These notes report only estimates from a machine-learned model of what the named methods would give, not calculations or measurements. Some random noise has been added.

The surrogate HSE06 result for the binding energy Eb (neutral defects, positive if bound) of germanium-site oxygen next to silicon-site barium in zinc-blende Si0.5Ge0.5 (ordered alloy phase) is 3.68 eV.
In this work, the segregation energy for one zinc atom in place of a host Si atom where YAs meets SiGe(100) (remark: an idealized interface) at the surrogate r2SCAN level is -2.1 eV.
With the surrogate HSE06 functional, the complex binding energy (positive = bound) for neutral pair from neutral constituents for substitutional Pt on the Si site complexed with substitutional W on the Ge site (Pt(Si)–W(Ge)) in zinc-blende SiGe (long-range-ordered alloy) works out to 0.8 eV.
We report the surrogate HSE06 binding energy (positive means attraction) for neutral pair from neutral constituents for an Au interstitial defect adjacent to a W interstitial defect (Au_i–W_i) in zincblende SiGe (#216, long-range-ordered alloy) as 0.4 eV.
Surrogate HSE06 | Ta_{i}–Au_{i} in InGaZnO4 (indium gallium zinc oxide) (P2/m, No. 10, an ordered alloy) | E_bind (positive = bound) for neutral pair from neutral constituents | 1.0 eV
Based on surrogate r2SCAN+rVV10, the relaxed adhesion energy (work per area to split the interface, minimized over which surface keeps the impurity) for Au(001) bonded to MoO$_2$(010) with a sheet density of 1.2e15 sulfur atoms per cm² in between (remark: this method has passed no lab check, and failed one on pairs that react) is estimated at 0.9 J m⁻².
With exchange and correlation described by surrogate HSE06, the interstitial detachment energy (cost of moving the added interstitial far from the cluster, all species neutral) for the vacancy-dopant cluster In3V in diamond cubic Si (Fd-3m) with the zinc interstitial attached is about 2.49 eV.
As for Nb on Sn's site next to interstitial Pt in alpha-SnO (P4/nmm), the binding energy of the complex for neutral defects (> 0 is attractive) with surrogate HSE06 comes out at 1.9 eV.
With the surrogate r2SCAN functional, the interfacial work of separation (both surfaces relaxed, impurity retained by the one that binds it more strongly) for the Cr(110)/Na$_2$O(111) stack with an amount of sulfur equivalent to 0.88 ML between the layers (remark: not checked against measurements) works out to 0.3 J m⁻².
Within surrogate HSE06, the binding energy (positive if they attract) (between neutral defects) for Au in an interstitial position next to substitutional Te on the C site in 4H-silicon carbide (P63mc, #186) comes to 1.64 eV.
In this work, the separation energy per unit area (after relaxation, impurity kept on the side that minimizes the energy) for Sr(001) on Ti-terminated TiB$_2$(0001) with 5.4e14 atoms/cm² of silicon where the two meet (remark: not checked against measurements) at the surrogate r2SCAN level is 2.49 J m⁻².
When the tellurium-tantalum pair (Te_Ge–Ta_i) in diamond-cubic germanium (#227) is treated with surrogate HSE06, the binding energy (neutral pair from neutral constituents, isolated defects minus complex) is 0.94 eV.
For a Cu–Be defect pair (Cu$_\text{Zn}$–Be$_\text{Zn}$) in cubic ZnS, surrogate HSE06 gives the binding energy (neutral pair from neutral constituents, positive means attraction) as about 0.68 eV.
Note on aluminum at an interstitial site held at a vacancy whose nearest neighbours include two Ge in diamond cubic Si (Fd-3m) (remark: all defects neutral): interstitial-to-cluster binding energy with surrogate HSE06 is 5.8 eV.
